Within ML-r2SCAN with HSE06's shift, glassy Nb₀.₄K₀.₃₇Hf₀.₂₃O₁.₆₄₅ (remark: a learned potential made the glass; this method failed a lab check) is found to have a predicted Tauc-plot optical bandgap of 4.6 eV.

glassy Nb₀.₅₁Li₀.₄₉O₁.₅₂ was studied in ML-r2SCAN with HSE06's shift (remark: a learned potential made the glass; this method failed a lab check), where its predicted Tauc-plot optical bandgap equals 4.4 eV.

Within ML-r2SCAN with HSE06's shift, amorphous In49Ti32La19 oxide (remark: a learned potential made the glass; this method failed a lab check) is found to have a predicted Tauc-plot optical bandgap of 3.9 eV.

glassy Si₀.₅₆Al₀.₂₇Ba₀.₁₇O₁.₆₉₅ was studied in ML-r2SCAN with HSE06's shift (remark: a learned potential made the glass; this method failed a lab check), where its predicted Tauc-plot optical bandgap equals 6.5 eV.

amorphous Hf55Zr35Mg10 oxide was studied in ML-r2SCAN with HSE06's shift (remark: a learned potential made the glass; this method failed a lab check), where its predicted Tauc-plot optical bandgap equals 5.3 eV.

Within ML-r2SCAN with HSE06's shift, amorphous W19Sb9Te51Se21 (remark: a learned potential made the glass; this method failed a lab check) is found to have a predicted Tauc-plot optical bandgap of 1.0 eV.

glassy In₀.₀₄Ge₀.₀₇Te₀.₀₅S₀.₈₄ was studied in ML-r2SCAN with HSE06's shift (remark: a learned potential made the glass; this method failed a lab check), where its predicted Tauc-plot optical bandgap equals 1.9 eV.

Within ML-r2SCAN with HSE06's shift, glassy Ta₀.₄₅Mg₀.₂₂Te₀.₀₄Se₀.₂₉ (remark: a learned potential made the glass; this method failed a lab check) is found to have a predicted Tauc-plot optical bandgap of 2.4 eV.

Within ML-r2SCAN with HSE06's shift, amorphous Si88La12 oxynitride with 22% N (remark: a learned potential made the glass; this method failed a lab check) is found to have a predicted Tauc-plot optical bandgap of 5.5 eV.

glassy ScHfZrOxNy (Sc:Hf:Zr = 35:34:31, O:N = 89:11) was studied in ML-r2SCAN with HSE06's shift (remark: a learned potential made the glass; this method failed a lab check), where its predicted Tauc-plot optical bandgap equals 4.1 eV.

amorphous Al53Hf37Si10 oxynitride with 29% N was studied in ML-r2SCAN with HSE06's shift (remark: a learned potential made the glass; this method failed a lab check), where its predicted Tauc-plot optical bandgap equals 4.3 eV.

glassy Si₀.₅₅Al₀.₂₈Ti₀.₁₃P₀.₀₄O₁.₈₈ was studied in ML-r2SCAN with HSE06's shift (remark: a learned potential made the glass; this method failed a lab check), where its predicted Tauc-plot optical bandgap equals 4.6 eV.

Within ML-r2SCAN with HSE06's shift, glassy SiZrAlCaOxNy (Si:Zr:Al:Ca = 67:17:9:7, O:N = 69:31) (remark: a learned potential made the glass; this method failed a lab check) is found to have a predicted Tauc-plot optical bandgap of 4.1 eV.

glassy Si₀.₀₄Te₀.₅₆Se₀.₄ was studied in ML-r2SCAN with HSE06's shift (remark: a learned potential made the glass; this method failed a lab check), where its predicted Tauc-plot optical bandgap equals 0.7 eV.

Within ML-r2SCAN with HSE06's shift, glassy Hf₀.₅₄Si₀.₂₈W₀.₁₄La₀.₀₄O₂.₁₂ (remark: a learned potential made the glass; this method failed a lab check) is found to have a predicted Tauc-plot optical bandgap of 4.4 eV.

amorphous Fe66Hf16Si11Y7 oxide was studied in ML-r2SCAN with HSE06's shift (remark: a learned potential made the glass; this method failed a lab check), where its predicted Tauc-plot optical bandgap equals 4.1 eV.

glassy Sb₀.₁₆Te₀.₆₇Se₀.₁₇ was studied in ML-r2SCAN with HSE06's shift (remark: a learned potential made the glass; this method failed a lab check), where its predicted Tauc-plot optical bandgap equals 0.6 eV.

Within ML-r2SCAN with HSE06's shift, glassy Ge₀.₂₄Sb₀.₄₁Te₀.₀₅Se₀.₃ (remark: a learned potential made the glass; this method failed a lab check) is found to have a predicted Tauc-plot optical bandgap of 0.4 eV.

glassy Al₀.₃₈Si₀.₂₇Ba₀.₁₇Hf₀.₁₈O₁.₆₄ was studied in ML-r2SCAN with HSE06's shift (remark: a learned potential made the glass; this method failed a lab check), where its predicted Tauc-plot optical bandgap equals 6.1 eV.

Within ML-r2SCAN with HSE06's shift, glassy SiLaBOxNy (Si:La:B = 70:22:8, O:N = 63:37) (remark: a learned potential made the glass; this method failed a lab check) is found to have a predicted Tauc-plot optical bandgap of 4.9 eV.

Within ML-r2SCAN with HSE06's shift, amorphous Te42Zr38Hf20 oxide (remark: a learned potential made the glass; this method failed a lab check) is found to have a predicted Tauc-plot optical bandgap of 4.0 eV.

Within ML-r2SCAN with HSE06's shift, amorphous Si55Ti24Mg21 oxide (remark: a learned potential made the glass; this method failed a lab check) is found to have a predicted Tauc-plot optical bandgap of 4.6 eV.

Within ML-r2SCAN with HSE06's shift, amorphous Si78Zr22 oxynitride with 58% N (remark: a learned potential made the glass; this method failed a lab check) is found to have a predicted Tauc-plot optical bandgap of 3.7 eV.

glassy Si₀.₆₆La₀.₂₂Sr₀.₁₂O₁.₇₇ was studied in ML-r2SCAN with HSE06's shift (remark: a learned potential made the glass; this method failed a lab check), where its predicted Tauc-plot optical bandgap equals 6.5 eV.

glassy SiSrOxNy (Si:Sr = 66:34, O:N = 32:68) was studied in ML-r2SCAN with HSE06's shift (remark: a learned potential made the glass; this method failed a lab check), where its predicted Tauc-plot optical bandgap equals 4.3 eV.

Within ML-r2SCAN with HSE06's shift, glassy SiBSrZrOxNy (Si:B:Sr:Zr = 66:17:9:8, O:N = 64:36) (remark: a learned potential made the glass; this method failed a lab check) is found to have a predicted Tauc-plot optical bandgap of 4.3 eV.

amorphous Zr54Sn46 oxide was studied in ML-r2SCAN with HSE06's shift (remark: a learned potential made the glass; this method failed a lab check), where its predicted Tauc-plot optical bandgap equals 4.0 eV.

Within ML-r2SCAN with HSE06's shift, glassy Li₀.₄₇Si₀.₃₉Sr₀.₁₄O₁.₁₅₅ (remark: a learned potential made the glass; this method failed a lab check) is found to have a predicted Tauc-plot optical bandgap of 6.1 eV.

amorphous Si29In15Te56 was studied in ML-r2SCAN with HSE06's shift (remark: a learned potential made the glass; this method failed a lab check), where its predicted Tauc-plot optical bandgap equals 1.0 eV.

glassy Ge–Se–S (30 at.% Ge, 60 at.% Se and 10 at.% S) was studied in ML-r2SCAN with HSE06's shift (remark: a learned potential made the glass; this method failed a lab check), where its predicted Tauc-plot optical bandgap equals 1.7 eV.

amorphous Nb50Ti31Si19 oxide was studied in ML-r2SCAN with HSE06's shift (remark: a learned potential made the glass; this method failed a lab check), where its predicted Tauc-plot optical bandgap equals 4.2 eV.

glassy Nb₀.₅₉La₀.₂₃Al₀.₁₈O₂.₀₉ was studied in ML-r2SCAN with HSE06's shift (remark: a learned potential made the glass; this method failed a lab check), where its predicted Tauc-plot optical bandgap equals 4.4 eV.